Predictions of a model fitted to DFT:

[ML-r²SCAN] MgZn2S3 (Imm2): static dielectric constant ε_0 = 8
[ML-r²SCANh] Pr₂Ge₂O₇ (Fd3̄m, cubic): static dielectric constant ε_0 = 18